Values estimated by a neural network for real and hypothetical materials.

Compound; Method; Remark; Mean bond length [Å]
a-H5N95 (ρ = 2.746 g/cm³); ML-r2SCAN+rVV10; a learned potential made the glass; 1.59
a-C85Al15 (ρ = 2.985 g/cm³); ML-r2SCAN+rVV10; a learned potential made the glass; 1.62
amorphous Al54Si23Sn13Hf10 oxide; ML-r2SCAN+rVV10; a learned potential made the glass; 1.86
amorphous Ti46Si37La17 oxide; ML-r2SCAN+rVV10; a learned potential made the glass; 1.99